Estimated by a model fitted to DFT

| formula | functional | remark | result |
|---|---|---|---|
| rock-salt KH(100)/hexagonal MoS2(0001) junction | estimated r²SCAN+rVV10 | - | work of separation (WoS) 0.3 J m-2 |
| D88 Ti5Si3(0001)/trigonal SiTe2(0001) junction | estimated r²SCAN+rVV10 | - | work of separation (WoS) 2.74 J m-2 |
| monoclinic TaSe3(001)/cubic LaH2(111) junction | estimated r²SCAN+rVV10 | - | work of separation (WoS) 1.86 J m-2 |
| tetragonal Mo3B2(100)/cubic Mo3Ga(100) junction | estimated r²SCAN+rVV10 | - | work of separation (WoS) 5.23 J m-2 |
| hexagonal Be(0001)/CrB-type TaB(010) junction | estimated r²SCAN+rVV10 | - | work of separation (WoS) 4.43 J m-2 |
| Pm-3n Nb3Ge(100) on Cmcm CaTi2O4(001) | estimated r²SCAN+rVV10 | - | work of separation (WoS) 2.25 J m-2 |
| Mg(0001) deposited on BaSO4(100) | estimated r²SCAN+rVV10 | this method failed a lab check: a work of adhesion's change between two substrates | interfacial cleavage energy 0.64 J m-2 |
| orthorhombic Sr3As4(010)/trigonal TiS2(0001) junction | estimated r²SCAN+rVV10 | - | work of separation (WoS) 0.78 J m-2 |
| P-3m1 Hf2N2S(01-11) on R-3 ZnSnF6(01-12) | estimated r²SCAN+rVV10 | - | work of separation (WoS) 0.71 J m-2 |
| hexagonal WC(11-20)/cubic Ir(110) junction | estimated r²SCAN+rVV10 | - | work of separation (WoS) 5.84 J m-2 |
| P63/mmc Tc(0001) on F-43m GaN(111)A | estimated r²SCAN+rVV10 | this method failed a lab check: work of separation | work of separation (WoS) 4 J m-2 |
| orthorhombic VB(001)/orthorhombic TaNi3(010) junction | estimated r²SCAN+rVV10 | - | work of separation (WoS) 5.78 J m-2 |